# Estimates from a network trained on simulations

ML-r2SCAN with spin–orbit coupling predicts that Ba2Zn2P2O (Cmcm) has a conduction-band spin splitting of 0.0 meV.
ML-r2SCAN with spin–orbit coupling predicts that SbO(VO4) (P21/c) has a conduction-band spin splitting of 0.0 meV.
ML-r2SCAN with spin–orbit coupling predicts that Sr3Si3H16C24NO2 (P-1) has a conduction-band spin splitting of 0.0 meV.
ML-r2SCAN with spin–orbit coupling predicts that Sb3As2PO11 (Pmc21, orthorhombic) has a conduction-band spin splitting of 3.0 meV.
ML-r2SCAN with spin–orbit coupling gives ordered BaNaScTe1.8Se1.2 (P63mc, hexagonal) a conduction-band spin splitting of 0.0 meV.
ML-r2SCAN with spin–orbit coupling predicts that SnF2 (P212121) has a conduction-band spin splitting of 7.6 meV.
ML-r2SCAN with spin–orbit coupling gives ZnC2H4Sn (P-1, triclinic) a conduction-band spin splitting of 0.0 meV.
ML-r2SCAN with spin–orbit coupling gives Tl2ZrO3 (Cmcm, orthorhombic) a conduction-band spin splitting of 0.0 meV.
ML-r2SCAN with spin–orbit coupling predicts that Ca4La2Ag2Te8RuSe2 (P-1) has a conduction-band spin splitting of 0.0 meV.
ML-r2SCAN with spin–orbit coupling gives C16H13BrOS (Cc, monoclinic) a conduction-band spin splitting of 0.0 meV.
ML-r2SCAN with spin–orbit coupling gives Ba3Nb2O2(VO4)4 (P-1, triclinic) a conduction-band spin splitting of 0.0 meV.
ML-r2SCAN with spin–orbit coupling gives C14H12N2NiO2 (P21/c, monoclinic) a conduction-band spin splitting of 0.0 meV.
ML-r2SCAN with spin–orbit coupling gives Be5Zn5TeS8O (P1, triclinic) a conduction-band spin splitting of 0.1 meV.
ML-r2SCAN with spin–orbit coupling gives Tl2ThGeS4 (P2/m, monoclinic) a conduction-band spin splitting of 0.0 meV.
ML-r2SCAN with spin–orbit coupling gives Sr3GaN3 (Pnma) a conduction-band spin splitting of 0.0 meV.
ML-r2SCAN with spin–orbit coupling predicts that C12H36Br8N6Mg2Pd3 (P-1, triclinic) has a conduction-band spin splitting of 0.0 meV.
ML-r2SCAN with spin–orbit coupling predicts that Ba3In2P4 (C2/c, monoclinic) has a conduction-band spin splitting of 0.0 meV.
ML-r2SCAN with spin–orbit coupling predicts that Ba4H2OF4 (P1, triclinic) has a conduction-band spin splitting of 0.0 meV.
ML-r2SCAN with spin–orbit coupling gives ordered Na1.5Li0.5BeH4 (P-3m1, trigonal) a conduction-band spin splitting of 0.0 meV.
ML-r2SCAN with spin–orbit coupling predicts that SrIr2B2O8 (Pnma) has a conduction-band spin splitting of 0.0 meV.
ML-r2SCAN with spin–orbit coupling gives KAg4Cl5 (C2/m) a conduction-band spin splitting of 0.0 meV.
ML-r2SCAN with spin–orbit coupling gives Li6GeSe4 (Pnnm) a conduction-band spin splitting of 0.0 meV.
ML-r2SCAN with spin–orbit coupling gives BiSbSe3 (Pnma, orthorhombic) a conduction-band spin splitting of 0.0 meV.
ML-r2SCAN with spin–orbit coupling predicts that Ca2Zn2As2O (C2/m, monoclinic) has a conduction-band spin splitting of 0.0 meV.
ML-r2SCAN with spin–orbit coupling predicts that Cd9O2S7 (P-4m2, tetragonal) has a conduction-band spin splitting of 0.0 meV.
ML-r2SCAN with spin–orbit coupling gives Sr2InAcSe5 (Cmc21, orthorhombic) a conduction-band spin splitting of 0.0 meV.
ML-r2SCAN with spin–orbit coupling gives Th3Zn2GeTe16 (P3m1) a conduction-band spin splitting of 1.2 meV.
ML-r2SCAN with spin–orbit coupling gives LaAgTeSe (P21, monoclinic) a conduction-band spin splitting of 0.2 meV.
ML-r2SCAN with spin–orbit coupling gives CsMnO4 (Pnma, orthorhombic) a conduction-band spin splitting of 0.0 meV.
ML-r2SCAN with spin–orbit coupling predicts that C8H22Cr2Cl2Gd2O8P2 (P-1) has a conduction-band spin splitting of 0.0 meV.
ML-r2SCAN with spin–orbit coupling predicts that TiP2O6F2 (P-3) has a conduction-band spin splitting of 0.0 meV.
ML-r2SCAN with spin–orbit coupling gives LiAl5Te8 (P-42m, tetragonal) a conduction-band spin splitting of 0.9 meV.